ML estimates for real and hypothetical materials (not calculations):

ML-r2SCAN with HSE06 band edges predicts that La2Ni3 on GaN(000-1) (remark: this method failed a lab check) has an n-type SBH of 0.91 eV.

ML-DFT (r2SCAN) gives Al4InAs5 (R3m) (temperature: 300) an average lattice thermal conductivity κ_L at 300 K without isotope scattering (Boltzmann transport equation, r2SCAN) of 28.1 W/(m K).

ML-DFT (r2SCAN) predicts that VCu4Ge (C2/m) has a formation enthalpy of -0.01 eV atom⁻¹.

ML-DFT (r2SCAN) predicts that CoSc3 (P2_12_12_1) has a plasma frequency ω_p of 1.18 eV.

ML-RPBE gives the (11-21) surface of HfH14C7O9 (P-62m) a RPBE-calculated adsorption energy E_ads for CO of -0.34 eV.

ML-DFT (r2SCAN) gives the (101) surface of HfMoC2 (Pnma) a workfunction of 3.30 eV.

ML-DFT (r2SCAN) predicts that Mg6CuAl2 (P-3m1) has an estimated band gap E_g of 0.00 eV.

ML-DFT (r2SCAN) predicts that TiAuZnSb (P3m1) has an estimated band gap E_g of 0.00 eV.